Approximate values: calculated results with some random noise added.

Based on approximate r2SCAN+rVV10, the interface separation energy for CoAl(110) on top of Ta-ended Ta2B(001) (CuAl2 type) is estimated at 4.71 J m⁻².
Method: approximate r2SCAN+rVV10; property: work of separation per unit area; structure: a Pm-3m FeNi3(100)/P4/mbm Hf3Si2(100) junction; value: 4.53 J m⁻².
The short answer is that the approximate r2SCAN+rVV10 work of separation per unit area for a Pmn21 WTe2(001)/P6/mmm LaGa2(10-12) junction is 0.9 J m⁻².
[approximate r2SCAN+rVV10] The work of separation per unit area for a F-43m NbFeSb(110)/F-43m BeS(110) junction is 0.60 J m⁻².
Method: approximate r2SCAN+rVV10; property: work of separation per unit area; structure: an I4/mmm Ba4As2O(001)/R-3c CaCO3(10-14) junction; value: 0.4 J m⁻².
For a Pnma Ni2Ge(001)/I4/mmm Ca4P2O(110) junction (remark: this method failed a lab check: work of separation), we find the approximate r2SCAN+rVV10 work of separation per unit area to be about 1.9 J m⁻².
Question: For a P42/nmc HfO2(100)/Imma Zn2SnO4(100) [spinel (110)] junction, what is the work of separation per unit area in approximate r2SCAN+rVV10? Answer: 2.3 J m⁻².
Method: approximate r2SCAN+rVV10; property: work of separation per unit area; structure: an I4/mmm Mn3Ga(100)/P6/mmm YCo5(10-10) junction; value: 3.17 J m⁻².
The short answer is that the approximate r2SCAN+rVV10 work of separation per unit area for a Pnma Ni2Si(100)/I4/mmm MoSi2(001) junction is about 3.92 J m⁻².
For a system consisting of a P63/mmc Ta4AlC3(0001)/P-4m2 HgCdTe2(001) [zincblende (100)] junction (remark: this method failed a lab check: work of separation), the approximate r2SCAN+rVV10 work of separation per unit area is about 1.95 J m⁻².
We consider a Fd-3m ZnGa2O4(110)/F-43m CdS(110) junction, for which the approximate r2SCAN+rVV10 work of separation per unit area is about 0.78 J m⁻².
If approximate r2SCAN+rVV10 is used for a Fm-3m TiN(100)/Fm-3m Ir2P(100) junction, the resulting work of separation per unit area is 3.77 J m⁻².
Note that the approximate r2SCAN+rVV10 interface separation energy for Ag(001) on top of Al-ended V2AlC(0001) (211 MAX type) is about 2.02 J m⁻².
For a system consisting of Pt(111) on top of Pb-ended PbTiO3(100) (tetragonal perovskite type) (remark: this method failed a lab check: a work of adhesion's change between two substrates), the approximate r2SCAN+rVV10 interface separation energy is about 0.92 J m⁻².
Our approximate r2SCAN+rVV10 estimate of the work of separation per unit area for a Cmc21 Ca3Ti2O7(100)/Fm-3m HoN(100) junction is about 1.0 J m⁻².
The predicted interface separation energy for Pb(001) on top of B-ended VB2(0001) (aluminium diboride type), using approximate r2SCAN+rVV10, is 1.61 J m⁻².
